Machine-learning estimates for possibly hypothetical materials (not first-principles results).

Calculations on ZnSiP₂ (space group I-42d) with ML-HSE06 with spin-orbit coupling where it matters, averaged at 300 K yield a mean hole mass in HSE06 of 0.5 mₑ.
With ML-r²SCAN, we obtain for Pt5Nb3 on SiGe(110) an interface energy of 0.3 J/m².
Calculations on the interface between TiGe₂ and 4H-SiC(000-1) with ML-r2SCAN with HSE06 band edges (remark: this method failed a lab check) yield an electron barrier of 1.2 eV.
Calculations on amorphous Zn76Mg13W7Se4 oxide with ML-r2SCAN+rVV10 (remark: a learned potential made the glass) yield a formation energy of -1.8 eV/atom.
Calculations on MgGa2GeSb4 (space group P212121) with ML-r2SCAN+rVV10 yield a mean electron mass of 0.15 electron masses.
With ML-HSE, we obtain for CuV2O6 (space group P42/mnm) a predicted band gap of 1.8 eV.
With ML-r²SCAN, we obtain for the (11-24) Ti₆OF surface (space group P-31c) a work function of 3.6 eV.
With ML-r2SCAN+U+rVV10, we obtain for NaMo₆Br₁₃ (space group P-1) a hole mass of 10 m_e.
Calculations on the interface of β-Al₁.₂₅Ga₀.₇₅O₃ with β-Al₀.₇₅Ga₁.₂₅O₃ on β-Al₀.₅Ga₁.₅O₃(−201) with an ML model of a dielectric-dependent hybrid + spin-orbit coupling (remark: this method failed a lab check) yield an electron barrier from the first layer into the second of -0.5 eV.
Calculations on Ge₃₅Sb₂₃S₄₂ glass (at.%) with ML-r2SCAN+D3 (remark: a learned potential made the glass) yield a formation energy of -0.1 eV/atom.
Calculations on β-Al0.5In0.5GaO3/β-Al1.5In0.25Ga0.25O3 on β-Al0.5Ga1.5O3(001) with an ML model of a dielectric-dependent hybrid + spin-orbit coupling (remark: this method failed a lab check) yield a hole barrier from the first layer into the second of 0.6 eV.
Calculations on the interface of AlAs with AlAs₀.₉₃₇₅P₀.₀₆₂₅ on GaAs(001) with ML-HSE06 + spin-orbit coupling (remark: this method failed a lab check) yield a hole barrier from the first layer into the second of 0.0 eV.
With ML-r2SCAN+U+rVV10, we obtain for TaVO₅ (space group P2₁/c) a static permittivity of 33.
With ML-r²SCAN, we obtain for the (01-12) surface of RaSn2 (space group P-3m1) a work function of 3.3 eV.
Calculations on GeO₂–SiO₂–La₂O₃ glass (89.1 mol% GeO₂, 7.3 mol% SiO₂, 3.6 mol% La₂O₃) with ML-r2SCAN+rVV10 (remark: a learned potential made the glass) yield a formation energy of -1.9 eV/atom.
With ML-r²SCAN, we obtain for AcLaMgSnO₆ (space group P2₁/c) (remark: without LO-TO splitting) a top optical phonon of 671 cm⁻¹.